Surrogate-model predictions

o-hafnium dioxide (No. 29), Feᵢ-Sr_{Hf} complex
functional: ML-predicted HSE06 hybrid DFT
pairing energy (Sr_{Hf}⁻² + Feᵢ⁺³ → (Sr_{Hf}-Feᵢ)⁺¹, > 0 is attractive): 1.59 eV

rhombohedral lanthanum aluminum oxide (No. 167), Naᵢ-Ag_{Al} complex
functional: surrogate HSE06 hybrid DFT
pairing energy (Ag_{Al}⁻¹ + Naᵢ⁺¹ → (Ag_{Al}-Naᵢ)⁰, > 0 is attractive): 0.49 eV

α-quartz silicon(IV) oxide, Cu_{Si}-Cd_{Si} complex
functional: ML-HSE06 hybrid DFT
pairing energy (neutral defects, > 0 is attractive): 1.77 eV

elemental silicon (Si), Cuᵢ-Bi_{Si} complex
functional: ML-HSE06 hybrid DFT
pairing energy (Fermi level at the valence band maximum, > 0 is attractive): -0.39 eV

hafnium zirconate (HfZrO₄) (No. 7), Mg_{Zr}-In_{Hf} complex, chemically ordered alloy
functional: ML-estimated HSE06 hybrid DFT
pairing energy (In_{Hf}⁰ + Mg_{Zr}⁺¹ → (In_{Hf}-Mg_{Zr})⁺¹, > 0 is attractive): 0.91 eV

β-trisilicon tetranitride, Si_{N}-Be_{Si} complex
functional: ML-estimated HSE06 hybrid DFT
pairing energy (Be_{Si}⁻² + Si_{N}⁺¹ → (Be_{Si}-Si_{N})⁻¹, > 0 is attractive): 1.82 eV

hafnium(IV) silicate (HfSiO₄) (No. 141), C_{O}-As_{Hf} complex
functional: ML-predicted HSE06 hybrid DFT
pairing energy (neutral defects, > 0 is attractive): 2.96 eV

c-boron nitride, Hᵢ-Y_{B} complex
functional: ML-HSE06 hybrid DFT
pairing energy (Y_{B}⁰ + Hᵢ⁻¹ → (Y_{B}-Hᵢ)⁻¹, > 0 is attractive): 0.87 eV

gallium mononitride (GaN), Naᵢ-Fᵢ complex
functional: surrogate HSE06 hybrid DFT
pairing energy (Fermi level at the valence band maximum, > 0 is attractive): -0.03 eV

hexagonal lanthanum(III) oxide (No. 164), Ti_{La}-Al_{La} complex
functional: estimated HSE06 hybrid DFT
pairing energy (Al_{La}⁰ + Ti_{La}⁺¹ → (Al_{La}-Ti_{La})⁺¹, > 0 is attractive): 0.31 eV

zinc monoxide (ZnO), N_{O}-Ba_{Zn} complex
functional: surrogate HSE06 hybrid DFT
pairing energy (Ba_{Zn}⁰ + N_{O}⁰ → (Ba_{Zn}-N_{O})⁰, > 0 is attractive): 0.15 eV

4H-carborundum, Fᵢ-Ru_{Si} complex
functional: ML-HSE06 hybrid DFT
pairing energy (Ru_{Si}⁺¹ + Fᵢ⁻¹ → (Ru_{Si}-Fᵢ)⁰, > 0 is attractive): 1.09 eV

wurtzite BeO (P63mc), Li on Be's site next to Mg on Be's site
functional: ML-HSE06 hybrid DFT
pairing energy (Li_{Be}⁻¹ + Mg_{Be}⁰ → (Li_{Be}-Mg_{Be})⁻¹, > 0 is attractive): -0.08 eV

tetragonal strontium titanium oxide, V_{O}-Si_{Sr} complex
functional: ML-estimated HSE06 hybrid DFT
pairing energy (Fermi level at the host's own trapped hole's level, > 0 is attractive): 0.25 eV

zinc blende SiGe (No. 216), V_{Ge}-Sn_{Ge} complex, chemically ordered alloy
functional: ML-estimated HSE06 hybrid DFT
pairing energy (Sn_{Ge}⁰ + V_{Ge}⁻¹ → (Sn_{Ge}-V_{Ge})⁻¹, > 0 is attractive): 0.44 eV

tungstenite (tungsten(IV) sulfide) (No. 194), Sᵢ-K_{W} complex
functional: ML-estimated HSE06 hybrid DFT
pairing energy (neutral defects, > 0 is attractive): 1.1 eV

2H-molybdenum(IV) sulfide (No. 194), Hᵢ-Sb_{Mo} complex
functional: ML-HSE06 hybrid DFT
pairing energy (Sb_{Mo}⁻¹ + Hᵢ⁺¹ → (Sb_{Mo}-Hᵢ)⁰, > 0 is attractive): 0.71 eV

MgO (Fm-3m), F on O's site next to Zn on Mg's site
functional: estimated HSE06 hybrid DFT
pairing energy (F_{O}⁺¹ + Zn_{Mg}⁻¹ → (F_{O}-Zn_{Mg})⁰, > 0 is attractive): 0.99 eV

indium gallium zinc oxide (InGaZnO₄) (No. 10), Hᵢ-Crᵢ complex, chemically ordered alloy
functional: estimated HSE06 hybrid DFT
pairing energy (Crᵢ⁰ + Hᵢ⁺¹ → (Crᵢ-Hᵢ)⁺¹, > 0 is attractive): 0.45 eV

monoclinic gallia, Beᵢ-Mg_{Ga} complex
functional: estimated HSE06 hybrid DFT
pairing energy (Mg_{Ga}⁻¹ + Beᵢ⁺² → (Mg_{Ga}-Beᵢ)⁺¹, > 0 is attractive): 1.16 eV

indium monophosphide (InP), Hᵢ-Na_{In} complex
functional: ML-estimated HSE06 hybrid DFT
pairing energy (Na_{In}⁻¹ + Hᵢ⁺¹ → (Na_{In}-Hᵢ)⁰, > 0 is attractive): 1.08 eV

gallium monoarsenide (GaAs), Beᵢ-Ca_{Ga} complex
functional: surrogate HSE06 hybrid DFT
pairing energy (neutral defects, > 0 is attractive): 1.74 eV

tetragonal rutile tin(IV) oxide, Coᵢ-V_{Sn} complex
functional: ML-estimated HSE06 hybrid DFT
pairing energy (V_{Sn}⁻³ + Coᵢ⁺¹ → (V_{Sn}-Coᵢ)⁻², > 0 is attractive): 4.71 eV

α-aluminium oxide (No. 167), Sr_{Al}-Ca_{Al} complex
functional: ML-HSE06 hybrid DFT
pairing energy (neutral defects, > 0 is attractive): 0.93 eV